{"compound": "LaAgSe2", "space_group": "P2_12_12_1", "method": "ML-r2SCAN+rVV10", "CBM effective mass [mₑ]": 1.10}
{"compound": "amorphous Ge0.33As0.2Sb0.09Te0.34Se0.04", "method": "ML-r2SCAN+D3", "remark": "a learned potential made the glass", "predicted band gap (tail states excluded) [eV]": 1.03}
{"compound": "SrNi3O6", "space_group": "P-1", "method": "ML-r2SCAN+U", "modulus of rigidity (G) [GPa]": 53}
{"compound": "amorphous Ga0.6Hf0.4O1.24N0.31 on Ga2AsP", "method": "ML-r2SCAN with hybrid band edges", "remark": "a learned potential made the glass; this method failed a lab check", "conduction band offset (Ga0.6Hf0.4O1.24N0.31 minus Ga2AsP) [eV]": 0.48}
{"compound": "Co2Te3", "space_group": "R-3c", "method": "ML-HSE", "predicted band gap [eV]": 0.00}
{"compound": "S2Po", "space_group": "P-3m1", "system": "(0001) surface plane", "method": "ML-r2SCAN+D4", "E_surf [J m⁻²]": 0.09}
{"compound": "AuZn6Al2", "space_group": "C2/m", "method": "ML-r²SCAN", "modulus of rigidity (G) [GPa]": 27.9}
{"compound": "Sr2LaCa3O7", "space_group": "Pmmm", "method": "ML-HSE", "predicted band gap [eV]": 0.00}
{"compound": "C12H12Br2CdN2O2", "space_group": "P-1", "system": "F on O's site", "method": "ML-r2SCAN+rVV10 with HSE06 band edges", "remark": "further charges may be stable", "E(0/-) - E_VBM [eV]": 2.11}
{"compound": "amorphous As0.55Sb0.25S0.2", "method": "ML-r2SCAN+rVV10", "remark": "a learned potential made the glass", "tensile modulus [GPa]": 28.0}
{"compound": "Li2ZnTiO4", "space_group": "Pnma", "method": "ML-r²SCAN", "formation energy from the elements [eV/atom]": -2.49}
{"compound": "Rb2Y2Sc2Sb4Pt5", "space_group": "Cmc21", "method": "ML-r²SCAN", "bulk modulus B [GPa]": 55}
{"compound": "Sc8Si3Te4Se", "space_group": "R-3m", "method": "ML-r²SCAN", "predicted band gap [eV]": 0.00}
{"compound": "amorphous yttrium silicon lanthanum oxynitride (Si/(Y+Si+La) = 0.31, La/(Y+Si+La) = 0.17, N/(N+O) = 0.23)", "method": "ML-HSE", "remark": "a learned potential made the glass", "predicted bandgap with tail states [eV]": 4.12}
{"compound": "Cu(111) on a berlinite-type GaPO4(01−12) substrate", "method": "ML-r2SCAN+rVV10 with HSE06 band edges", "electron barrier height [eV]": 2.51}
{"compound": "Ti4V4Re2O25", "space_group": "P-1", "system": "point defect v_{Re}, in the growth that favours it most", "method": "ML-r2SCAN with HSE06 band edges", "remark": "further charges may be stable", "formation energy ΔEf with the Fermi level at the center of the bandgap [eV]": 5.61}
{"compound": "amorphous Sr0.55Si0.26La0.19O1.35", "method": "ML-r²SCAN", "remark": "a learned potential made the glass", "ΔEf [eV/atom]": -3.23}
{"compound": "MgSi2O5", "space_group": "Pnna", "system": "(100) surface plane", "method": "ML-r2SCAN+U", "ionization potential [eV]": 6.85}
{"compound": "amorphous In0.18Si0.23Se0.59", "method": "ML-r²SCAN", "remark": "a learned potential made the glass", "ε(0)": 11.1}
{"compound": "cubic NiSi2(110) on orthorhombic MgNb2O6(010)", "method": "ML-r2SCAN+rVV10", "remark": "this method failed a lab check", "work of separation [J m⁻²]": 0.89}
{"compound": "SrO2", "space_group": "Pa-3", "method": "ML-HSE", "predicted band gap [eV]": 5.17}
{"compound": "tetragonal TaO2(100)/cubic ZrO2(110) interface", "method": "ML-r2SCAN+rVV10 with HSE06 band edges", "remark": "this method failed a lab check", "electron barrier height [eV]": 0.62}
{"compound": "Zr(AsO4)F", "space_group": "C2/c", "method": "ML-r²SCAN", "bulk modulus B [GPa]": 73}
{"compound": "amorphous Ta nitride", "method": "ML-r2SCAN with HSE06's shift", "remark": "a learned potential made the glass; this method failed a lab check", "predicted Tauc optical gap [eV]": 3.07}
{"compound": "1L-HfSe2/ZrTe2 interface", "method": "ML-r2SCAN+rVV10 with HSE06 band edges", "remark": "this method failed a lab check", "electron barrier height [eV]": 0.31}
{"compound": "Cd in Ta at 750 K", "method": "ML-r²SCAN", "free energy of solute segregation to grain boundaries [eV]": -0.41}
{"compound": "Ge3AuZn4", "space_group": "P4/mmm", "method": "ML-r²SCAN", "modulus of rigidity (G) [GPa]": 17.8}
{"compound": "NaHgCl3", "space_group": "P2_1/m", "system": "(001) surface plane", "method": "ML-r2SCAN+D4", "E_surf [J m⁻²]": 0.13}
{"compound": "monolayer Sb2Te3 on Sb(01-12)", "method": "ML-r2SCAN+rVV10", "Wad (unrelaxed) [J m⁻²]": 0.37}
{"compound": "Sb", "space_group": "R-3m", "system": "dilute Nb impurity", "method": "ML-r2SCAN+rVV10", "E_sol relative to the pure solute element [eV]": 1.64}
{"compound": "Ca2WZn", "space_group": "P2_1/m", "system": "(001) surface plane", "method": "ML-r²SCAN", "E_surf [J m⁻²]": 0.48}
{"compound": "cubic NdCd(110)/orthorhombic Cu2MgSiS4(010) interface", "method": "ML-r2SCAN+rVV10 with HSE06 band edges", "remark": "this method failed a lab check; 4f levels left out", "electron barrier height [eV]": 1.15}